Machine-learning estimates, not calculations

{"formula": "tetragonal TiAl3(112) deposited on tetragonal WO3(001)", "xc": "surrogate r²SCAN+rVV10", "remark": "this method failed a lab check: work of separation", "work of interfacial separation [J m⁻²]": 2.1}
{"formula": "P-3m1 Co2AlSi2(01-11) on I4/mcm Co2B(211)", "xc": "surrogate r²SCAN+rVV10", "work of interfacial separation [J m⁻²]": 3.8}
{"formula": "chalcopyrite CaGeN2(001) deposited on cubic ScAuSn(110)", "xc": "surrogate r²SCAN+rVV10", "work of interfacial separation [J m⁻²]": 2}
{"formula": "P21/c Ag2SiS3(001) on Fm-3m CdO(100)", "xc": "surrogate r²SCAN+rVV10", "work of interfacial separation [J m⁻²]": 0.6}
{"formula": "hexagonal Co(0001) deposited on kesterite-type Cu2ZnGeTe4(001)", "xc": "surrogate r²SCAN+rVV10", "remark": "this method failed a lab check: work of separation", "work of interfacial separation [J m⁻²]": 2}
{"formula": "ε-Ni3N(0001) deposited on cubic Li2S(111)", "xc": "surrogate r²SCAN+rVV10", "remark": "this method failed a lab check: work of separation", "work of interfacial separation [J m⁻²]": 1}
{"formula": "face-centered cubic Au(110) deposited on α-Co2Si(100)", "xc": "surrogate r²SCAN+rVV10", "work of interfacial separation [J m⁻²]": 3}
{"formula": "cubic MgAg(100) deposited on orthorhombic ZnAs(100)", "xc": "surrogate r²SCAN+rVV10", "remark": "this method failed a lab check: work of separation", "work of interfacial separation [J m⁻²]": 1.3}
{"formula": "Tl(0001)–Sr-terminated SrVO3(001) interface", "xc": "surrogate r²SCAN+rVV10", "remark": "this method has passed no lab check, and failed one on pairs that react", "work of separation (WoS) [J m⁻²]": 0.6}
{"formula": "3C-Ag(100) deposited on cubic CoCr2O4(110)", "xc": "surrogate r²SCAN+rVV10", "remark": "this method failed a lab check: work of separation", "work of interfacial separation [J m⁻²]": 1.3}
{"formula": "monoclinic Cu2SiSe3(010) deposited on cubic antiperovskite Na3OCl(110)", "xc": "surrogate r²SCAN+rVV10", "work of interfacial separation [J m⁻²]": 0.3}
{"formula": "Al3Sc(111)–W-terminated WC(0001) interface", "xc": "surrogate r²SCAN+rVV10", "remark": "this method has passed no lab check, and failed one on pairs that react", "work of separation (WoS) [J m⁻²]": 4}
{"formula": "tetragonal Sn(101) deposited on cubic ScAl3(110)", "xc": "surrogate r²SCAN+rVV10", "work of interfacial separation [J m⁻²]": 1.9}
{"formula": "Pmmn Cu3Sn(100) on R-3c Ga2O3(01-12)", "xc": "surrogate r²SCAN+rVV10", "remark": "this method failed a lab check: work of separation", "work of interfacial separation [J m⁻²]": 1.2}
{"formula": "P63/mmc Be(0001) on F-43m AlAs(110)", "xc": "surrogate r²SCAN+rVV10", "remark": "this method failed a lab check: work of separation", "work of interfacial separation [J m⁻²]": 1.4}
{"formula": "antifluorite Ir2P(110) deposited on rhombohedral perovskite LaCuO3(11-20)", "xc": "surrogate r²SCAN+rVV10", "work of interfacial separation [J m⁻²]": 2.1}
{"formula": "Cmc21 MoP2(010) on P63/mmc Ti2InN(0001)", "xc": "surrogate r²SCAN+rVV10", "work of interfacial separation [J m⁻²]": 3.7}
{"formula": "NaCl-type InTe(100) deposited on orthorhombic LaYO3(100)", "xc": "surrogate r²SCAN+rVV10", "remark": "this method failed a lab check: work of separation", "work of interfacial separation [J m⁻²]": 0.7}
{"formula": "body-centered cubic Nb(110) deposited on orthorhombic PdGe(011)", "xc": "surrogate r²SCAN+rVV10", "work of interfacial separation [J m⁻²]": 3.3}
{"formula": "tetragonal Hf5Te4(100) deposited on hexagonal AuSn(0001)", "xc": "surrogate r²SCAN+rVV10", "work of interfacial separation [J m⁻²]": 1.6}
{"formula": "rhombohedral NiTiO3(10-11) deposited on SiO2(001) [I-42d]", "xc": "surrogate r²SCAN+rVV10", "work of interfacial separation [J m⁻²]": 2.7}
{"formula": "cubic ZrMo2(110) deposited on cubic Cu3Au(110)", "xc": "surrogate r²SCAN+rVV10", "work of interfacial separation [J m⁻²]": 4}
{"formula": "L12 TmIn3(100) deposited on orthorhombic Ag3Sn(100)", "xc": "surrogate r²SCAN+rVV10", "work of interfacial separation [J m⁻²]": 1.7}
{"formula": "hexagonal TaB2(10-12) deposited on cubic RbF(100)", "xc": "surrogate r²SCAN+rVV10", "remark": "this method failed a lab check: work of separation", "work of interfacial separation [J m⁻²]": 0.9}
{"formula": "P63mc AlN(11-20) on I-42d SiO2(110)", "xc": "surrogate r²SCAN+rVV10", "work of interfacial separation [J m⁻²]": 1.8}
{"formula": "CsCl-type YAg(100) deposited on tetragonal Co2B(110)", "xc": "surrogate r²SCAN+rVV10", "work of interfacial separation [J m⁻²]": 4.8}
{"formula": "Cmcm LaRh(111) on P-3m1 Ta2C(01-11)", "xc": "surrogate r²SCAN+rVV10", "work of interfacial separation [J m⁻²]": 3}
{"formula": "C15 PrPt2(100) deposited on tetragonal BaO2(001)", "xc": "surrogate r²SCAN+rVV10", "remark": "this method failed a lab check: work of separation", "work of interfacial separation [J m⁻²]": 2.1}
{"formula": "Pm-3m PrCd(110) on Pm-3m LaSn3(110)", "xc": "surrogate r²SCAN+rVV10", "work of interfacial separation [J m⁻²]": 1.8}
{"formula": "H-phase Ti2AlN(0001) deposited on orthorhombic GeS(100)", "xc": "surrogate r²SCAN+rVV10", "remark": "this method failed a lab check: work of separation", "work of interfacial separation [J m⁻²]": 2.9}
{"formula": "tetragonal WB(001) deposited on monoclinic Ta2Te3(20-1)", "xc": "surrogate r²SCAN+rVV10", "work of interfacial separation [J m⁻²]": 0.9}
{"formula": "tetragonal Nb5Si3(100) deposited on cubic V3Sn(100)", "xc": "surrogate r²SCAN+rVV10", "work of interfacial separation [J m⁻²]": 4.1}